Estimates, from a fitted model

The ML-estimated bulk modulus B of Li4Tl is usually quoted as 16 GPa.
The ML-estimated bulk modulus B of Al6Si is usually quoted as 73 GPa.
The ML-estimated bulk modulus B of CaPdSiO5 is usually quoted as 110 GPa.
The ML-estimated bulk modulus B of PClO is usually quoted as 14 GPa.
The ML-estimated bulk modulus B of CEr2N6Zr4 [P21/c] is usually quoted as 140 GPa.
The ML-estimated bulk modulus B of NiPb is usually quoted as 100 GPa.